Estimates from a network trained on simulations for possibly hypothetical materials.

We ran ML-r2SCAN on Pt4Al2O11 (space group P21/c) and found that its G is 100 GPa.
We ran ML-r2SCAN on a (100) slab of BiAuPt (space group F-43m) and found that its surface formation energy is 0.72 J/m^2.
We ran ML-r2SCAN on Sr5Ba2Na2Si16 (space group P1) and found that its κ_L (avg., isotopically pure, 300 K, r2SCAN-BTE) is 0.70 W m-1 K-1.
When manganese-arsenic-selenium-sulfur glass (9 at.% Mn, 12 at.% As, 34 at.% Se and 45 at.% S) is calculated with ML-r²SCAN+D3 (remark: a learned potential made the glass), the ΔE_f is -0.08 eV/atom.
When Pd2SbSe2 in bilayer form is calculated with ML-r²SCAN+rVV10 (remark: this method failed a lab check), the work of separation W_sep is 0.573 J/m^2.
We ran ML-r2SCAN on Li15Zn2Mo3N19 (space group C2/c) and found that its G is 47.4 GPa.
When a neutral vacant O site in Sc3O3Se (space group R-3) (O-rich chemical potentials) is calculated with ML-r2SCAN, the formation energy is 6.49 eV.
When Si-Sc-O glass (cation ratio Si:Sc = 62:38) is calculated with ML-r2SCAN (remark: a learned potential made the glass), the estimated bandgap energy with band tails included is 4.30 eV.
When MoWO4 (space group Cmcm) is calculated with ML-HSE06, the clamped-ion dielectric permittivity ε(∞) is 7.43.
When M-fergusonite terbium niobate (for T = 300 K) is calculated with ML-r2SCAN, the lattice contribution to thermal conductivity in the isotopically pure limit is 4.7 W m-1 K-1.
We ran ML-r2SCAN on KNO (space group P21/c) and found that its static k value is 5.86.
When UAlSr2O6 (space group Fm-3m) is calculated with ML-r²SCAN+U, the effective mass of electrons is 3.9 m_e.